According to ML-r²SCAN, ScHf6TiN10 in P-1 has an incompressibility of 217 GPa. According to ML-r2SCAN+U, cupric dichromate in #148 has an incompressibility of 25 GPa.